Predictions of a model fitted to DFT for known or invented materials (not simulated directly)

Calculations on amorphous Ge32Si18Se34Te16 with ML-r2SCAN+D3 (remark: a learned potential made the glass) yield an energy of formation (E_form) of -0.08 eV per atom.

With ML-r²SCAN, we obtain for amorphous Si18.2Al11.3Y6.9O63.6 (remark: a learned potential made the glass) an energy of formation (E_form) of -3.15 eV per atom.

With ML-r2SCAN+D3, we obtain for amorphous GeSiSe (atomic ratio Ge:Si:Se = 43:15:42) (remark: a learned potential made the glass) an energy of formation (E_form) of -0.09 eV per atom.

With ML-r2SCAN+D3, we obtain for amorphous Sb14Si27Te59 (remark: a learned potential made the glass) an energy of formation (E_form) of 0.01 eV per atom.

Calculations on amorphous Si57Sr43 oxide with ML-r²SCAN (remark: a learned potential made the glass) yield an energy of formation (E_form) of -3.12 eV per atom.

With ML-r²SCAN, we obtain for amorphous Si–Sc–Al–O–N (25.5 at.% Si, 7.6 at.% Sc, 4.9 at.% Al, 46.5 at.% O and 15.5 at.% N) (remark: a learned potential made the glass) an energy of formation (E_form) of -2.56 eV per atom.

With ML-r²SCAN, we obtain for amorphous Ta21.9Sc9.4O68.8 (remark: a learned potential made the glass) an energy of formation (E_form) of -3.03 eV per atom.

Calculations on amorphous GeSbTeS (atomic ratio Ge:Sb:Te:S = 12:10:4:74) with ML-r2SCAN+D3 (remark: a learned potential made the glass) yield an energy of formation (E_form) of -0.10 eV per atom.